At the ML-r²SCAN+rVV10 level, Bi2O2Se(103)/Zr2Se(110), coincidence cell 2 (remark: this method failed a lab check) shows a work of separation (WoS) of 2.95 J/m2. According to ML-HSE06 + spin-orbit coupling, the junction between InAs and Zn0.375Cd0.0625Mg0.5625S0.75Se0.125Te0.125 on a (001) In0.9375Al0.0625As substrate (remark: this method failed a lab check) has a valence band lineup (InAs measured from Zn0.375Cd0.0625Mg0.5625S0.75Se0.125Te0.125) of 0.94 eV. At the ML-r²SCAN with HSE06's shift level, a-SnO2-WO3-SiO2 (33 mol% WO3 and 25 mol% SiO2, balance SnO2) (remark: a learned potential made the glass; this method failed a lab check) shows an estimated Tauc bandgap Eg of 4.03 eV. At the ML-r²SCAN+U level, orthorhombic In7RuO8 in Fmm2 shows an estimated energy band gap of 0.12 eV. According to ML-r2SCAN, a-La66N34 (remark: a learned potential made the glass) has a mass density of 6.31 g cm⁻³. At the ML-HSE06 level, triclinic Be2InGaAg2Te6 in P1 shows an estimated energy band gap of 1.75 eV. According to ML-DD-RSH-CAM, a substitutional Mn impurity at the Zr site in tetragonal ZrNBr in P4/nmm (remark: further charges may be stable) has an ε(-1/0) − Ev of 0.68 eV. According to ML-r2SCAN, the (331) surface of Ru2MnAl in Fm-3m has a surface energy per unit area of 2.94 J/m2. At the ML-r²SCAN with HSE06 band edges level, V3Sn on 4H-SiC(0001) (remark: this method failed a lab check) shows a barrier height ΦBn of 0.88 eV. According to ML-r²SCAN+rVV10 with HSE06 band edges, In(101) on Ga2O3(0001) (corundum structure) has a barrier height ΦBn of 1.27 eV. According to ML-r2SCAN, tetragonal KTl(SeH)2 in I4/m has an effective mass of a hole (m*h) of 0.78 m_0. At the ML-HSE06 level, Li on Zn's site in Zn4TeSe3 in R3m (remark: further charges may be stable) shows an ε(-1/0) − Ev of 0.06 eV. At the ML-r2SCAN level, the (01-12) surface of rhombohedral Ba2SrC6O6N6 in R-3 (from the bulk band edges) shows an ionisation energy of 6.41 eV. According to ML-r2SCAN, Si7Ge7Br9O9 in I-42m has a shear modulus of 8.0 GPa. According to ML-r²SCAN+D4, the (112) surface of tetragonal ordered CaSe0.5S0.5 in P4/nmm has an ionisation energy of 4.96 eV. According to ML-r2SCAN, amorphous Sn57Al33Ge10 oxide (remark: a learned potential made the glass) has a static dielectric constant of 12.4. According to ML-DD-RSH-CAM, F on Se's site in BiIrSe in P213 (remark: further charges may be stable) has an ε(0/+1) − Ev of 0.98 eV. According to ML-HSE06 + spin-orbit coupling, the junction between Al0.9375Ga0.0625As0.4375Sb0.5625 and InxAl1−xP (x = 0.875) on a (001) GaSb substrate (remark: this method failed a lab check) has a valence band lineup (Al0.9375Ga0.0625As0.4375Sb0.5625 measured from In0.875Al0.125P) of 0.33 eV. According to ML-r2SCAN, monoclinic Nb8Al4ZrN3 in Cm has an estimated energy band gap of 0.00 eV. At the ML-r2SCAN level, the (001) surface of LiTa13O33 in C2/m (from the bulk band edges) shows an ionisation energy of 7.28 eV. At the ML-HSE06 level, monoclinic LaMo2O7F in P2/c shows an estimated energy band gap of 4.70 eV. According to ML-r2SCAN, a-Lu2O3-HfO2-SiO2 (29 mol% Lu2O3 and 16.8 mol% SiO2, balance HfO2) (remark: a learned potential made the glass) has a static dielectric constant of 15.0. At the ML-r²SCAN+rVV10 level, Fe(110) on Ta2C(0001) (anti-CdI2 structure) (remark: this method failed a lab check) shows an interfacial cleavage energy of 5.36 J/m2. According to ML-r2SCAN, the Hf5Si3/InGaAs2(001) interface has an interface energy E_int of 0.15 J/m2.